1. Ca₃InB₃O₉ (space group #148), Ca–In exchange defect, charge: 0: ML-r2SCAN total energy change on exchanging the positions of two nearby atoms 1.0 eV
2. C₁₀H₂₀O₂ (space group #4), H–C exchange defect, charge: 0: ML-r2SCAN total energy change on exchanging the positions of two nearby atoms 0.7 eV
3. RhBa (space group #123), Ba–Rh exchange defect, charge: 0: ML-r2SCAN total energy change on exchanging the positions of two nearby atoms 3.7 eV
4. Sn₄Ni₂Sr₃ (space group #12), Sn–Ni exchange defect, charge: 0: ML-r2SCAN total energy change on exchanging the positions of two nearby atoms 1.4 eV
5. RuBiP (space group #189), P–Ru exchange defect, charge: 0: ML-r2SCAN total energy change on exchanging the positions of two nearby atoms 3.2 eV
6. SrPt4Si12 (space group Im-3), Si and Pt on each other's sites, charge: 0: ML-r2SCAN total energy change on exchanging the positions of two nearby atoms 1.4 eV
7. Ag₂FeGaF₈ (space group #63), Ag–Fe exchange defect, charge: 0: ML-r2SCAN+U total energy change on exchanging the positions of two nearby atoms 1.2 eV
8. RbLi3Be2O4 (space group Cm), Be and Rb on each other's sites, charge: 0: ML-r2SCAN total energy change on exchanging the positions of two nearby atoms 4.0 eV
9. ordered AlAs₀.₇₅P₀.₂₅ (space group #215), As–Al exchange defect, charge: 0: ML-r2SCAN+rVV10 total energy change on exchanging the positions of two nearby atoms 3.3 eV
10. NiSi₂Sb (space group #12), Sb–Ni exchange defect, charge: 0: ML-r2SCAN+rVV10 total energy change on exchanging the positions of two nearby atoms 2.6 eV
11. Sn₃Ni₃GaU₃ (space group #1), Ni–Sn exchange defect, charge: 0: ML-r2SCAN total energy change on exchanging the positions of two nearby atoms 2.0 eV
12. AlTm₂Te (space group #63), Al–Te exchange defect, charge: 0: ML-r2SCAN total energy change on exchanging the positions of two nearby atoms 1.5 eV
13. CrMoW (space group #107), W–Mo exchange defect, charge: 0: ML-r2SCAN+rVV10 total energy change on exchanging the positions of two nearby atoms -0.1 eV
14. Nb₂Ba₂O₅ (space group #65), Nb–Ba exchange defect, charge: 0: ML-r2SCAN total energy change on exchanging the positions of two nearby atoms 5.8 eV
15. P₃Ni₃Sb₄ (space group #220), Sb–P exchange defect, charge: 0: ML-r2SCAN total energy change on exchanging the positions of two nearby atoms 0.2 eV
16. Nb₆PAuC₄ (space group #194), Au–Nb exchange defect, charge: 0: ML-r2SCAN total energy change on exchanging the positions of two nearby atoms 3.5 eV
17. FeLa₃SiS₇ (space group #173), Si–La exchange defect, charge: 0: ML-r2SCAN+rVV10 total energy change on exchanging the positions of two nearby atoms 3.5 eV
18. Mn₇Mg₃Ge₃ (space group #11), Mn–Ge exchange defect, charge: 0: ML-r2SCAN total energy change on exchanging the positions of two nearby atoms 1.0 eV
19. AlRh₆Cu₂ (space group #69), Al–Cu exchange defect, charge: 0: ML-r2SCAN total energy change on exchanging the positions of two nearby atoms 0.0 eV
20. VTi₃C₄ (space group #166), V–Ti exchange defect, charge: 0: ML-r2SCAN total energy change on exchanging the positions of two nearby atoms 0.0 eV
21. mullite-type Ga₄Bi₂O₉, Ga–Bi exchange defect, charge: 0: ML-r2SCAN total energy change on exchanging the positions of two nearby atoms 2.5 eV
22. Mg5CBi2 (space group P4/mmm), Mg and Bi on each other's sites, charge: 0: ML-r2SCAN total energy change on exchanging the positions of two nearby atoms 3.1 eV
23. C28H34CuN4O6 (space group P-1), Cu and N on each other's sites, charge: 0: ML-r2SCAN total energy change on exchanging the positions of two nearby atoms 2.5 eV
24. Hf₃Ge (space group #86), Ge–Hf exchange defect, charge: 0: ML-r2SCAN total energy change on exchanging the positions of two nearby atoms 3.4 eV